{"formula": "Fr₂KH₃", "sg": "I422", "xc": "ML-r2SCAN + spin-orbit coupling", "r2SCAN-calculated gap including spin-orbit effects [eV]": 2.52}
{"formula": "Ca₃La₃Y₆Ag₂Sn₂₂", "sg": "P4̄m2", "xc": "ML-r2SCAN meta-GGA", "density [g cm⁻³]": 6.58}
{"formula": "Nb₃Pt₂", "sg": "P4/mbm", "case": "neutral V_Pt, platinum chemical potential at its upper limit", "xc": "ML-r2SCAN meta-GGA", "ΔE_f without atomic relaxation [eV]": 3.54}
{"formula": "ordered Ba₀.₅Ca₀.₅Cu₅", "sg": "Pmmm", "xc": "ML-r2SCAN meta-GGA", "imaginary dielectric function ε_2 (interband only) at 1 eV": 29.0}
{"formula": "Ba₂Br₂O", "sg": "Cmm2", "xc": "ML-r2SCAN+rVV10", "mean phonon frequency [cm^-1]": 133}
{"formula": "AuCu3-type TmIn₃(111) contact on antiperovskite Na₃OCl(100), fit 3", "xc": "ML-r2SCAN+rVV10 with HSE06 band edges", "remark": "this method failed a lab check; 4f levels left out", "p-type barrier height [eV]": 3.42}
{"formula": "MgIn₆Sn", "sg": "Fm3̄m", "xc": "ML-r2SCAN meta-GGA", "imaginary dielectric function ε_2 (interband only) at 0.5 eV": 194}
{"formula": "Pt₂Zn₃Sn₃", "sg": "Pmmm", "xc": "ML-r2SCAN meta-GGA", "g(E_F) [per eV per atom]": 0.326}